At the ML-r2SCAN+rVV10 with HSE06 band edges level, Fm-3m KBr(100) on a Cc Ga2Se3(010) substrate shows an E_v(KBr) - E_v(Ga2Se3) of -1.96 eV.
According to ML-r2SCAN+rVV10 with HSE06 band edges, Fm-3m Xe(110) on a Pnnm RuAs2(010) substrate has an E_v(Xe) - E_v(RuAs2) of -2.64 eV.
At the ML-r2SCAN+rVV10 with HSE06 band edges level, I4/mmm Ba2ZrS4(001) on P41212 TeO2(110) shows an E_v(Ba2ZrS4) - E_v(TeO2) of 0.83 eV.
At the ML-r2SCAN+rVV10 with HSE06 band edges level, I-42d CdGeAs2(110) on Pnnm FeP2(010) shows an E_v(CdGeAs2) - E_v(FeP2) of 0.83 eV.
At the ML-r2SCAN+rVV10 with HSE06 band edges level, P-3m1 MgAl2C2(10-11) on a P63mc AlN(11-20) substrate shows an E_v(MgAl2C2) - E_v(AlN) of 2.28 eV.
According to ML-r2SCAN+rVV10 with HSE06 band edges, I-4 Cu2ZnGeTe4(001) on a Pm-3m SrTiO3(100) substrate has an E_v(Cu2ZnGeTe4) - E_v(SrTiO3) of 2.28 eV.
At the ML-r2SCAN+rVV10 with HSE06 band edges level, Pm-3m KMgH3(100) on a Pnma SnSe(100) substrate shows an E_v(KMgH3) - E_v(SnSe) of -0.97 eV.
According to ML-r2SCAN+rVV10 with HSE06 band edges, Pnma Sn2S3(001) on a C2/m SrBi2O4(100) substrate, coincidence cell 2 has an E_v(Sn2S3) - E_v(SrBi2O4) of 0.56 eV.
At the ML-r2SCAN+rVV10 with HSE06 band edges level, I-42d ZnGeP2(100) on an I41/a CaMoO4(001) substrate shows an E_v(ZnGeP2) - E_v(CaMoO4) of 3.67 eV.
According to ML-r2SCAN+rVV10 with HSE06 band edges, F-43m InAs(110) on a P21/c As2Se3(010) substrate has an E_v(InAs) - E_v(As2Se3) of 0.70 eV.
At the ML-r2SCAN+rVV10 with HSE06 band edges level, Fm-3m RbF(100) on an I-42d CuGaS2(101) substrate, coincidence cell 2 shows an E_v(RbF) - E_v(CuGaS2) of -2.56 eV.
According to ML-r2SCAN+rVV10 with HSE06 band edges, Pm-3m CsAu(110) on F-43m VFeSb(100) has an E_v(CsAu) - E_v(VFeSb) of -0.25 eV.
According to ML-r2SCAN+rVV10 with HSE06 band edges, I-42m Zr3GeO8(001) on C2/m As2Te3(001) has an E_v(Zr3GeO8) - E_v(As2Te3) of -3.57 eV.
At the ML-r2SCAN+rVV10 with HSE06 band edges level, Fm-3m SrF2(110) on a Fm-3m PbTe(111) substrate shows an E_v(SrF2) - E_v(PbTe) of -5.11 eV.
According to ML-r2SCAN+rVV10 with HSE06 band edges, Pm-3m BaZrO3(110) on a R-3m RbErS2(10-14) substrate (remark: 4f levels left out) has an E_v(BaZrO3) - E_v(RbErS2) of -2.05 eV.
According to ML-r2SCAN+rVV10 with HSE06 band edges, P63mc PbI2(0001) [4H polytype] on a R3m InSe(0001) substrate has an E_v(PbI2) - E_v(InSe) of -0.89 eV.
According to ML-r2SCAN+rVV10 with HSE06 band edges, Fd-3m Gd2Ti2O7(110) on F-43m YNiSb(110) (remark: 4f levels left out) has an E_v(Gd2Ti2O7) - E_v(YNiSb) of -3.99 eV.
According to ML-r2SCAN+rVV10 with HSE06 band edges, Fm-3m NaCl(110) on a P-3m1 HfS2(0001) substrate has an E_v(NaCl) - E_v(HfS2) of -0.78 eV.
According to ML-r2SCAN+rVV10 with HSE06 band edges, Fm-3m ZrO2(110) on a Pna21 ZnGeN2(010) substrate has an E_v(ZrO2) - E_v(ZnGeN2) of -1.57 eV.
According to ML-r2SCAN+rVV10 with HSE06 band edges, P42/nmc ZrO2(001) on I4/mmm SnF4(001) has an E_v(ZrO2) - E_v(SnF4) of 3.30 eV.
At the ML-r2SCAN+rVV10 with HSE06 band edges level, P21/c Ba3P14(10-1) on a C2/m HgCdO2(100) substrate shows an E_v(Ba3P14) - E_v(HgCdO2) of 0.84 eV.
According to ML-r2SCAN+rVV10 with HSE06 band edges, I-42d CuBSe2(101) on a Pnna GeAsSe(001) substrate has an E_v(CuBSe2) - E_v(GeAsSe) of 1.16 eV.
According to ML-r2SCAN+rVV10 with HSE06 band edges, R-3m LaCuO2(01-12) on Ia-3 Gd2O3(110) (remark: 4f levels left out) has an E_v(LaCuO2) - E_v(Gd2O3) of 1.12 eV.
At the ML-r2SCAN+rVV10 with HSE06 band edges level, R-3c Al2O3(0001) on I41/a SrAu2O4(100) shows an E_v(Al2O3) - E_v(SrAu2O4) of -0.82 eV.
According to ML-r2SCAN+rVV10 with HSE06 band edges, I-42d SiO2(001) on an I4/mmm Sr3Ti2O7(001) substrate has an E_v(SiO2) - E_v(Sr3Ti2O7) of -2.24 eV.
According to ML-r2SCAN+rVV10 with HSE06 band edges, Fm-3m NaI(100) on P212121 BeO2H2(001) has an E_v(NaI) - E_v(BeO2H2) of 2.59 eV.
At the ML-r2SCAN+rVV10 with HSE06 band edges level, Pm-3m CsCl(110) on a P21/c La2SiO5(010) substrate shows an E_v(CsCl) - E_v(La2SiO5) of -0.47 eV.
According to ML-r2SCAN+rVV10 with HSE06 band edges, I-42m Zr3GeO8(001) on a P-3m1 CaMg2N2(0001) substrate has an E_v(Zr3GeO8) - E_v(CaMg2N2) of -3.31 eV.
At the ML-r2SCAN+rVV10 with HSE06 band edges level, Pnma TaVO5(100) on a P212121 GeF2(011) substrate shows an E_v(TaVO5) - E_v(GeF2) of -1.77 eV.
According to ML-r2SCAN+rVV10 with HSE06 band edges, Fm-3m Rb2SnCl6(100) on a F-43m InP(100) substrate, coincidence cell 2 has an E_v(Rb2SnCl6) - E_v(InP) of -2.88 eV.
According to ML-r2SCAN+rVV10 with HSE06 band edges, Pna21 MgGeN2(010) on R3m KBrO3(11-20) has an E_v(MgGeN2) - E_v(KBrO3) of 1.42 eV.
According to ML-r2SCAN+rVV10 with HSE06 band edges, F-43m TaRuSb(110) on a Cmc21 BaMgF4(010) substrate, coincidence cell 2 has an E_v(TaRuSb) - E_v(BaMgF4) of 6.58 eV.